Estimates, from a fitted model

For each compound: ML-estimated fundamental gap [eV]; ML-estimated shear modulus [GPa]; ML-estimated total thermal conductivity [W/(m K)]; ML-estimated static dielectric constant ε_s; ML-estimated volume per atom [Å³/atom]
Tl2Te3Sn = 0.34 11.0 0.39 36 33.1
Si0.8Ge0.2Sb2 = 0.43 25.0 3.1 25 26.4
Ba2GeTe2S2 (P2_1/m) = 1.8 14.6 0.9 13 31.7
RbHo2AsS7 = 2.4 18.1 0.9 11 24.7
Na4BeP2 (R-3m) = 1.9 13.5 2.9 9 23.8
ZnIn2Se3.46Te0.54 = 1.7 19.0 1.9 11 27.7
Ag2Mo0.8Cr0.2O4 = 2.8 11.9 0.74 9 14.22
Cu0.46Ag0.04GePb1.75S4 = 1.6 18.5 0.60 33 23.6
K1.3Cr0.99Ti0.7O4 = 1.7 36.2 2.7 17 13.81
CuIn0.6Al0.4S2 = 2.1 29.2 2.5 9 20.0
Al0.94Ga0.06As0.556Sb0.444 (F-43m) = 1.6 36.5 13 11 25.3
Rb3VMo3O13 = 2.6 14.7 1.1 9 17.09
Na2Re2PtO4F12 = 2.6 12.9 1.1 5.1 13.91
Lu0.98Pr0.02PO4 (I41/amd) = 8.7 72 9 8 11.55
KYO2 = 6.1 55 6.6 12 15.93
Cs2Ge3MgTe8 = 1.0 8.3 0.54 11 36.9